## BaCo$_2$O$_{14}$V$_4$ (P$\bar{1}$)
ML-r²SCAN+U results
remark: without LO-TO splitting
highest optical phonon frequency at Γ: 997 1/cm

## ScBiTe3 (P21/m)
ML-r²SCAN+rVV10 results
remark: without LO-TO splitting
highest optical phonon frequency at Γ: 235 1/cm

## ordered KSb$_{0.5}$As$_{0.5}$ (P2$_1$/c)
ML-HSEsol results
remark: without LO-TO splitting
highest optical phonon frequency at Γ: 218 1/cm

## AuBiCdO$_4$ (P3)
ML-r²SCANh results
remark: without LO-TO splitting
highest optical phonon frequency at Γ: 656 1/cm

## KTaTe$_2$ (P6$_3$/mmc)
ML-r²SCAN+rVV10 results
remark: without LO-TO splitting
highest optical phonon frequency at Γ: 213 1/cm

## Bi$_4$Mg$_5$Sr (P$\bar{3}$m1)
ML-r²SCAN+rVV10 results
remark: without LO-TO splitting
highest optical phonon frequency at Γ: 239 1/cm

## IrO$_6$RuSr (P$\bar{3}$)
ML-r2SCAN results
remark: without LO-TO splitting
highest optical phonon frequency at Γ: 693 1/cm

## N2TeS2 (C2/m)
ML-r²SCAN+rVV10 results
remark: without LO-TO splitting
highest optical phonon frequency at Γ: 2326 1/cm

## LaAgAu4 (F-43m)
ML-r2SCAN results
remark: without LO-TO splitting
highest optical phonon frequency at Γ: 170 1/cm

## Al$_9$BiNi$_3$Pd$_7$Sn$_{24}$ (P1)
ML-r2SCAN results
remark: without LO-TO splitting
highest optical phonon frequency at Γ: 287 1/cm

## CuKSe (Pnma)
ML-r²SCAN+rVV10 results
remark: without LO-TO splitting
highest optical phonon frequency at Γ: 327 1/cm

## Ge$_2$Pd (Pa$\bar{3}$)
ML-r2SCAN results
remark: without LO-TO splitting
highest optical phonon frequency at Γ: 206 1/cm

## CO$_5$Zn$_3$ (Pmn2$_1$)
ML-r2SCAN results
remark: without LO-TO splitting
highest optical phonon frequency at Γ: 1578 1/cm

## GeBrF (Pnma)
ML-r²SCAN+rVV10 results
remark: without LO-TO splitting
highest optical phonon frequency at Γ: 417 1/cm

## B$_2$Cd$_4$Cu$_4$S$_{11}$Ti (I$\bar{4}$)
ML-r2SCAN results
remark: without LO-TO splitting
highest optical phonon frequency at Γ: 631 1/cm

## FeO$_6$Sr$_2$V$_2$ (P4$_2$/mbc)
ML-r2SCAN results
remark: without LO-TO splitting
highest optical phonon frequency at Γ: 681 1/cm

## Ce2AlAgH4Se3 (P21212)
ML-r²SCAN+rVV10 results
remark: without LO-TO splitting
highest optical phonon frequency at Γ: 1460 1/cm

## CuGe$_2$O$_6$Y (C2/m)
ML-r2SCAN results
remark: without LO-TO splitting
highest optical phonon frequency at Γ: 834 1/cm

## ScPS$_4$ (scandium thiophosphate) (P$\bar{1}$)
ML-r²SCAN+rVV10 results
remark: without LO-TO splitting
highest optical phonon frequency at Γ: 608 1/cm

## Rb5LiSb2 (P63/mmc)
ML-r²SCAN+rVV10 results
remark: without LO-TO splitting
highest optical phonon frequency at Γ: 373 1/cm

## Sr6Ni5O15 (C2)
ML-r²SCAN+U results
remark: without LO-TO splitting
highest optical phonon frequency at Γ: 688 1/cm

## ZnGa2S4 (I-4)
ML-r2SCAN results
remark: without LO-TO splitting
highest optical phonon frequency at Γ: 367 1/cm

## K12TiVAg4P3O17 (P212121)
ML-r2SCAN results
remark: without LO-TO splitting
highest optical phonon frequency at Γ: 1099 1/cm

## Cu$_2$PtSe$_4$Sn (I$\bar{4}$2m)
ML-r2SCAN results
remark: without LO-TO splitting
highest optical phonon frequency at Γ: 224 1/cm

## full-Heusler AuBa$_2$Sb
ML-r²SCAN+rVV10 results
remark: without LO-TO splitting
highest optical phonon frequency at Γ: 105 1/cm

## CrO$_6$Sr$_2$U (P2$_1$/c)
ML-r²SCAN+U results
remark: without LO-TO splitting
highest optical phonon frequency at Γ: 745 1/cm

## Cd$_2$O$_{20}$Si$_8$Th (I422)
ML-r2SCAN results
remark: without LO-TO splitting
highest optical phonon frequency at Γ: 1224 1/cm

## RbKTlGaF6 (F-43m)
ML-r2SCAN results
remark: without LO-TO splitting
highest optical phonon frequency at Γ: 517 1/cm

## CsFO$_3$Se (P2$_1$/c)
ML-r2SCAN results
remark: without LO-TO splitting
highest optical phonon frequency at Γ: 977 1/cm

## AgS$_4$YZr (Imma)
ML-r2SCAN results
remark: without LO-TO splitting
highest optical phonon frequency at Γ: 347 1/cm

## Y2MgPdO6 (P21/c)
ML-r²SCAN+U results
remark: without LO-TO splitting
highest optical phonon frequency at Γ: 649 1/cm

## SrMgSn2Se4 (P2/m)
ML-r²SCAN+rVV10 results
remark: without LO-TO splitting
highest optical phonon frequency at Γ: 205 1/cm